Surrogate-model predictions

zircon-type hafnium silicate, interstitial nitrogen diffusion, charge state -1
functional: ML-predicted DFT (r2SCAN)
migration barrier: 1.23 eV

HfZrO4 (Pc), La on Zr's site next to Li on Hf's site, an ordered alloy
functional: ML-estimated hybrid DFT (HSE06)
pairing energy (positive = bound) for neutral defects: 1.48 eV

zinc blende boron nitride, vacancy-mediated sodium diffusion on the boron sublattice, charge state -5
functional: surrogate hybrid DFT (HSE06)
migration barrier: 3.35 eV

beta-silicon nitride, As_{N}–Nb_{Si} complex
functional: surrogate hybrid DFT (HSE06)
pairing energy (positive = bound) for As_{N}²⁺ + Nb_{Si}⁺ ⇌ (As_{N}-Nb_{Si})³⁺: -0.29 eV

diamond (carbon), Sn_{C}–Cu_{i} complex
functional: ML-estimated hybrid DFT (HSE06)
remark: shallow levels aren't counted
trap level E_t − E_v (0/+): 3.4 eV

CuAu-I ordered InGaAs2 (P-4m2), Be on Ga's site next to Ti on In's site, an ordered alloy
functional: estimated hybrid DFT (HSE06)
pairing energy (positive = bound) for Be_{Ga}⁻ + Ti_{In}⁺ ⇌ (Be_{Ga}-Ti_{In})⁰: 0.23 eV

alpha-quartz germanium dioxide, Si_{O}–Cu_{i} complex
functional: ML-hybrid DFT (HSE06)
pairing energy (positive = bound) for Si_{O}⁴⁺ + Cu_{i}⁺ ⇌ (Si_{O}-Cu_{i})⁵⁺: -0.95 eV

zinc-blende InP (F-43m), Ti on In's site next to interstitial In
functional: ML-estimated hybrid DFT (HSE06)
remark: shallow levels aren't counted
trap level E_t − E_v (+/2+): 0.67 eV